Task: estimate the ML-r²SCAN with hybrid band edges result for a monolayer WSe₂ channel with an a-Y₀.₇Lu₀.₃O₁.₅ dielectric (remark: a learned potential made the glass; this method failed a lab check).
Answer: conduction band offset (Y₀.₇Lu₀.₃O₁.₅ relative to WSe₂) 2.70 eV

Q: What does ML-r²SCAN with hybrid band edges give for a GaN channel with an a-Al₀.₇Si₀.₃ON₀.₄₃ dielectric (remark: a learned potential made the glass; this method failed a lab check)?
A: The conduction band offset (Al₀.₇Si₀.₃O₁N₀.₄₃ relative to GaN) is 2.58 eV.